Surrogate-model predictions

Al2O3 (C2/m), Si on interstitial sites [+2], θ-phase; ML-r2SCAN; hopping barrier for long-range diffusion: 0.99 eV
α-quartz SiO2 (P3221), one N atom in place of a host O atom as a nearest neighbour of Fe occupying one Si site; ML-HSE06; stabilization energy of the pair in Fe_Si(0) + N_O(+1) → Fe_Si–N_O(+1): 1.53 eV
monoclinic Ga2O3, nearest-neighbour pair of P occupying one Ga site and the Fe_Ga substitutional defect; ML-predicted HSE06; binding energy evaluated at the conduction band's bottom: 0.2 eV
diamond cubic Si (Fd-3m), single Mn interstitial with a single Na interstitial as its nearest neighbour; ML-HSE06 (remark: shallow levels aren't counted); transition level for +1/0 relative to the VBM: 1.06 eV
beta-SiC, 1NN complex of a single K interstitial with O on the C sublattice; ML-estimated HSE06; neutral binding energy: -0.02 eV
2H-aluminium nitride, complex formed by a S atom occupying a N lattice site and the vanadium interstitial; estimated HSE06 (remark: shallow levels aren't counted); (+/0) thermodynamic transition level above the valence band edge: 4.62 eV
rhombohedral LaAlO3 (R-3c), lanthanum vacancy beside silver in place of one aluminum atom; ML-predicted HSE06; complex binding energy, Ag_Al(+1) + v_La(+1) → Ag_Al–v_La(+2): 1.18 eV
cubic In2O3, substitutional Te on the O sublattice beside a Sr_In substitution; ML-predicted HSE06 (remark: shallow levels aren't counted); transition level for +3/+1 relative to the VBM: 1.27 eV
cubic diamond (C), first-neighbour pair formed by Ge occupying one C site and a vacant C site; surrogate HSE06; charge-conserving binding energy for Ge_C(0) + v_C(0) → Ge_C–v_C(0): 6.32 eV
rutile SnO2, nearest-neighbor pair of an extra, interstitial K atom and Si on the Sn site; surrogate HSE06; charge-neutral pair binding energy: 0.38 eV
tetragonal SrTiO3, Hf on Sr's site next to Si on Sr's site; ML-estimated HSE06; stabilization energy of the pair in Hf_Sr(+2) + Si_Sr(0) → Hf_Sr–Si_Sr(+2): 0.24 eV
ZB InP, nearest-neighbor pair of S at a P site and a C atom occupying an In site; ML-HSE06; pair binding energy at total charge +2: -0.12 eV
wurtzite GaN, Be_i defect and N on the Ga sublattice on neighbouring sites; surrogate HSE06; binding energy of the neutral pair: 4.37 eV
sinoite (Si2N2O), K_Si-Li_Si pair; estimated HSE06 (remark: shallow levels aren't counted); E(-1/-2) − E_VBM: 2.2 eV
zinc-blende ZnTe, +3 state of mobile interstitial B; ML-estimated HSE06; migration barrier: 1.09 eV
monoclinic HfO2 (P21/c), niobium atom occupying a hafnium site paired with interstitial lithium; surrogate HSE06; Fermi-level-dependent binding energy at the host's own trapped hole's level: -0.09 eV
monoclinic ZrO2, La replacing a Zr atom beside a Fe atom occupying a Zr site; ML-predicted HSE06; binding energy (Fermi level at the conduction band's bottom): -0.12 eV
ceria (CeO2), single C atom replacing Ce adjacent to the Ga_O substitutional defect; surrogate HSE06 (remark: shallow levels aren't counted); transition level above valence band (-1/-3): 2.98 eV
hexagonal La2O3 (P-3m1), Ga at an O site beside substitutional Cl on the O sublattice; surrogate HSE06; binding energy (positive if they attract) (Fermi level at mid-gap): 0.17 eV
SiGe, C(i)^+2, ordered zinc-blende; estimated r2SCAN; kinetic barrier to long-range diffusion: 0.83 eV
ZnSe (F-43m), Mn on Zn moving with a neighbouring V_Zn in the +1 charge state, zinc-blende; estimated r2SCAN; migration barrier: 1.62 eV
anatase TiO2, C_O-H_i complex; surrogate HSE06; binding energy for C_O(+6) + H_i(+1) → C_O–H_i(+7): -0.22 eV
crystalline InGaZnO4, with Ga and Zn ordered in rows, K atom occupying a Zn site paired with a missing Zn atom; ML-predicted HSE06; binding energy for E_F pinned at the conduction band's bottom: -0.2 eV
quartz-type GeO2, single La atom replacing Ge as a nearest neighbour of an extra Co atom between lattice sites; ML-estimated HSE06 (remark: shallow levels aren't counted); E(+1/0) − E_VBM: 3.12 eV